ordered ZnSnAs1.5P0.5 in C2, No. 5, absolute temperature 300 K / ML-r²SCAN / thermal diffusivity α (lattice only) 12 mm²/s
BaF6SrTi in P2_1, No. 4, absolute temperature 300 K / ML-r2SCAN+U / thermal diffusivity α (lattice only) 0.5 mm²/s
AlMgVSe4 in Cm, at 300 K / ML-r²SCAN / thermal diffusivity α (lattice only) 2.5 mm²/s
EuFeO6Te in P-31c, No. 163, absolute temperature 300 K / ML-r2SCAN+U / thermal diffusivity α (lattice only) 2.6 mm²/s